These calculated values have been blurred a little, so none is exact

compound	space group	system	theory	remark	result
rutile GeO2	-	nearest-neighbor pair of the Ge vacancy and As at a Ge site	approximate HSE06	the host may rearrange around As_Ge–v_Ge(0); As_Ge–v_Ge can rearrange into a lower defect; the host may rearrange around v_Ge(-1); v_Ge can rearrange into a lower defect	binding energy (positive if they attract) (As_Ge(+1) + v_Ge(-1) → As_Ge–v_Ge(0)) 1.09 eV
zinc-blende GaP	F-43m	Zn-on-Ga substitution in the first coordination shell of a single Cd atom replacing Ga	approximate HSE06	-	binding energy of the neutral pair 0.81 eV
HfZrO4	Pc	single Al atom replacing Hf with one Ta atom in place of a host Hf atom as its nearest neighbour, an ordered alloy	approximate HSE06	the host may rearrange around Al_Hf–Ta_Hf(+2); the host may rearrange around Al_Hf(+1)	complex binding energy with E_F at the host's own trapped hole's level -0.02 eV
diamond (C)	-	C vacancy beside Sn replacing a C atom	approximate HSE06	-	binding energy, neutral complex from neutral partners 9.8 eV
monoclinic HfO2	-	In on Hf's site next to Ta on Hf's site	approximate HSE06	-	transition level above valence band (0/-1) 5.29 eV
wurtzite ZnO	P63mc	Li_Zn substitutional defect as a nearest neighbour of one H atom in an interstitial position	approximate HSE06	a level of Li_Zn(0) may be missing; Li_Zn probably holds its hole too weakly here	binding energy (positive if they attract) (between neutral defects) 3.25 eV
monoclinic ZrO2	-	Cl_O-La_Zr pair	approximate HSE06	the host may rearrange around Cl_O(+3); the host may rearrange around La_Zr(+2)	equilibrium binding energy at the host's own trapped hole's level 1.18 eV
wurtzite AlN	-	single Y atom replacing Al in the first coordination shell of O on the N sublattice	approximate HSE06	-	defect-pair binding energy for O_N(-1) + Y_Al(0) → O_N–Y_Al(-1) 0.85 eV
4H-SiC	P63mc	nearest-neighbor pair of Mg at a Si site and substitutional B on the Si sublattice	approximate HSE06	B_Si–Mg_Si can rearrange into a lower defect	location of ε(0/-1) above the valence band edge 0.95 eV
monoclinic Ga2O3	-	sulfur on the oxygen site beside germanium at a gallium site	approximate HSE06	Ge_Ga–S_O(+5) may not be converged; the host may rearrange around Ge_Ga–S_O(+5)	+5/+3 level, VBM-referenced 1.24 eV
TiO2	-	mobile interstitial Ag [+2], anatase, unpaired electrons: 1	approximate r2SCAN	-	migration barrier (in all three dimensions) 0.52 eV
low quartz (SiO2)	-	Al_Si-S_O complex	approximate HSE06	-	transition level above valence band (0/-1) 2.78 eV
rock-salt MgO	-	Ge in interstitial configuration in the +2 charge state	approximate r2SCAN	-	long-range migration barrier (in all three dimensions) 1.86 eV
cubic BN	-	complex of a B vacancy and a missing N atom	approximate HSE06	-	transition level above valence band (0/-1) 2.26 eV
wurtzite GaN	-	C on Ga's site next to Fe on Ga's site	approximate HSE06	-	transition level for +2/+1 relative to the VBM 0.07 eV
diamond cubic Si	-	Al_Si-Ga_Si pair	approximate HSE06	-	binding energy (positive if they attract) (Al_Si(-1) + Ga_Si(-1) + h⁺ → Al_Si–Ga_Si(-1)) -0.16 eV